Within ML-r2SCAN, a Sn3Ru electrode on amorphous Al2O3 (remark: a learned potential made the glass) is found to have a unrelaxed work of separation of 0.3 J/m².
Within ML-r2SCAN, a Be3Zn electrode on amorphous ZrO2 (remark: a learned potential made the glass) is found to have a unrelaxed work of separation of 3.0 J/m².
a Zr3Mg electrode on amorphous ZrO2, with 4.5 O/nm² at the interface was studied in ML-r2SCAN (remark: a learned potential made the glass), where its unrelaxed work of separation equals 3.6 J/m².
Within ML-r2SCAN, largely disordered Sr on amorphous Al2O3 (remark: a learned potential made the glass) is found to have a unrelaxed work of separation of 2.9 J/m².